Estimates for ideal, clean interfaces

hexagonal Hf5Ge3 (10-10) on top of tetragonal Mn2Au (001) was studied in surrogate r²SCAN+rVV10, where its separation work equals 3.49 J/m2. Within surrogate r²SCAN+rVV10, palladium (001)/iridium oxide (100) (remark: this method has passed no lab check, and failed one on pairs that react) is found to have an ideal work of separation (W_sep) of 2.49 J/m2. tetragonal Ba2ZnN2 (001) on top of cubic SiC2N4 (100) was studied in surrogate r²SCAN+rVV10, where its separation work equals 1.24 J/m2. AlB2-type ytterbium disilicide (10-11) on top of CsCl-type YbIn (100) was studied in surrogate r²SCAN+rVV10, where its separation work equals 1.68 J/m2. Within surrogate r²SCAN+rVV10, P4/mmm PdHg(110) on P63/mmc AuSn(10-10) is found to have a separation work of 1.5 J/m2. Within surrogate r²SCAN+rVV10, cubic NiMnSb (111) on top of hexagonal cadmium selenide (0001)A (remark: this method failed a lab check: work of separation) is found to have a separation work of 1.48 J/m2. monoclinic titanium trisulfide (001) on top of orthorhombic lanthanum yttrium oxide (100) was studied in surrogate r²SCAN+rVV10, where its separation work equals 0.59 J/m2. antifluorite potassium telluride (110) on top of cubic titanium nickel tin (110) was studied in surrogate r²SCAN+rVV10, where its separation work equals 0.98 J/m2. orthorhombic Ti9Se2 (010) on top of cubic Laves phase PrPt2 (100) was studied in surrogate r²SCAN+rVV10, where its separation work equals 2.78 J/m2. Within surrogate r²SCAN+rVV10, bcc vanadium (110) on top of cubic copper(I) iodide (111)A (remark: this method failed a lab check: work of separation) is found to have a separation work of 1.3 J/m2. tetragonal tin(IV) fluoride (001) on top of orthorhombic barium titanate (100) was studied in surrogate r²SCAN+rVV10, where its separation work equals 0.67 J/m2. Within surrogate r²SCAN+rVV10, P-62m Pd2Ge(10-10) on P2/c ScNbO4(11-1) (remark: this method failed a lab check: work of separation) is found to have a separation work of 0.92 J/m2. Within surrogate r²SCAN+rVV10, orthorhombic ZrPtGe (001) on top of orthorhombic zirconium monosilicide (010) is found to have a separation work of 2.93 J/m2. Within surrogate r²SCAN+rVV10, calcium (111)/Zr-terminated zirconium diboride (0001) (remark: this method has passed no lab check, and failed one on pairs that react) is found to have an ideal work of separation (W_sep) of 2.17 J/m2. Within surrogate r²SCAN+rVV10, cementite-type Cr3C (001) on top of hexagonal rhenium (0001) is found to have a separation work of 6.05 J/m2. rock-salt neodymium monotelluride (100) on top of hexagonal tantalum disulfide (0001) was studied in surrogate r²SCAN+rVV10, where its separation work equals 1.37 J/m2. Fddd TiSi2(001) on R-3 In6WO12(0001) was studied in surrogate r²SCAN+rVV10 (remark: this method failed a lab check: work of separation), where its separation work equals 1.79 J/m2. cubic vanadium nitride (100) on top of cubic rubidium chloride (100) was studied in surrogate r²SCAN+rVV10 (remark: this method failed a lab check: work of separation), where its separation work equals 0.36 J/m2. Within surrogate r²SCAN+rVV10, P-3m1 Ta2C(10-10) on I41md NbP(001) is found to have a separation work of 5.18 J/m2. rhombohedral diyttrium carbide (10-14) on top of tetragonal CuAu (101) was studied in surrogate r²SCAN+rVV10, where its separation work equals 2.46 J/m2. CsCl-type TmTl (111) on top of trigonal Rb2PtC2 (11-20) was studied in surrogate r²SCAN+rVV10 (remark: this method failed a lab check: work of separation), where its separation work equals 1.41 J/m2. Within surrogate r²SCAN+rVV10, tetragonal FeNi (101) on top of orthorhombic CaTi2O4 (021) is found to have a separation work of 3.04 J/m2. Within surrogate r²SCAN+rVV10, fcc platinum (100) on top of hexagonal beryllium oxide (0001)B (remark: this method failed a lab check: work of separation) is found to have a separation work of 1.19 J/m2. Within surrogate r²SCAN+rVV10, orthorhombic dinickel germanide (001) on top of cubic calcium (111) is found to have a separation work of 2.77 J/m2.